{"compound": "Ir2MnGe", "space_group": "Fm-3m, No. 225", "system": "neutral missing iridium atom, μ_Ir at the Ir-rich limit", "method": "ML-DFT (r2SCAN)", "formation energy E_f [eV]": -0.20}
{"compound": "C22H40N10Se8", "space_group": "P-1, No. 2", "method": "ML-hybrid DFT (HSE06)", "estimated band gap [eV]": 2.33}